Machine-learning estimates, not calculations

hexagonal LaCu2(10-11)/hexagonal AlTi4N3(0001) by ML-r²SCAN+rVV10 -> work of interfacial separation 3.13 J/m²
Pd(111) on top of MoB2(01−12) by ML-r²SCAN+rVV10 (remark: this method has passed no lab check, and failed one on pairs that react) -> work of separation (WoS) 3.95 J/m²
hexagonal Tc(0001)/tetragonal Ba4Sb2O(101) by ML-r²SCAN+rVV10 (remark: this method failed a lab check: work of separation) -> work of interfacial separation 1.55 J/m²
I4/mmm In(001) on Ccce AuSn4(110) by ML-r²SCAN+rVV10 -> work of interfacial separation 0.99 J/m²
cubic Ba3SnO(111)/hexagonal AuSn(0001) by ML-r²SCAN+rVV10 -> work of interfacial separation 2.16 J/m²
trigonal Sb2Te(0001)/orthorhombic TaNi3(001) by ML-r²SCAN+rVV10 -> work of interfacial separation 2.38 J/m²
P63/mcm Zr5Al3C(10-10) on F-43m ZnTe(100) by ML-r²SCAN+rVV10 (remark: this method failed a lab check: work of separation) -> work of interfacial separation 1.45 J/m²
W(100) [Im-3m]/cubic Ac(100) by ML-r²SCAN+rVV10 -> work of interfacial separation 2.7 J/m²
Pnma YF3(010) on P42/nmc ZrO2(100) by ML-r²SCAN+rVV10 -> work of interfacial separation 1.18 J/m²
cubic MgPd(100)/tetragonal ZrSiO4(110) by ML-r²SCAN+rVV10 (remark: this method failed a lab check: work of separation) -> work of interfacial separation 1.39 J/m²
tetragonal Pd4S(001)/cubic ZnS(100) by ML-r²SCAN+rVV10 (remark: this method failed a lab check: work of separation) -> work of interfacial separation 2.37 J/m²
cubic YRh2(100)/cubic Al(100) by ML-r²SCAN+rVV10 -> work of interfacial separation 3.86 J/m²
Cmcm YGe3(010) on P-4m2 AlGaAs2(001) [zincblende (100)] by ML-r²SCAN+rVV10 (remark: this method failed a lab check: work of separation) -> work of interfacial separation 2.07 J/m²
I41md NbP(103) on R-3m Sb(0001) by ML-r²SCAN+rVV10 -> work of interfacial separation 0.86 J/m²
TiAl(101) on top of TiC(110) by ML-r²SCAN+rVV10 (remark: this method has passed no lab check, and failed one on pairs that react) -> work of separation (WoS) 4.47 J/m²
cubic PrHg(110)/orthorhombic Rb2Se3(010) by ML-r²SCAN+rVV10 (remark: this method failed a lab check: work of separation) -> work of interfacial separation 1.32 J/m²